Y5UN6 (C2/m) by ML-r2SCAN -> plasma frequency 3.00 eV